Neural-network predictions for known or invented materials (not calculations)

| compound | functional | remark | unrelaxed work of separation [J/m²] |
|---|---|---|---|
| WNi on amorphous Al2O3 | ML-r2SCAN meta-GGA | a learned potential made the glass | 1.8 |